Surrogate-model predictions

monoclinic HfO2, Nb_Hf-W_Hf complex by ML-estimated HSE06 (remark: shallow levels aren't counted) -> ε(0/-1) − E_V 4.49 eV